Machine-learning estimates, not calculations

With ML-estimated DFT-HSE06, we obtain for the Ti_Hf–Cu_i pair in HfO2 (No. 29) a binding energy (positive if they attract) (Ti_Hf(0) + Cu_i(+1) → Ti_Hf–Cu_i(+1)) of 0.45 eV.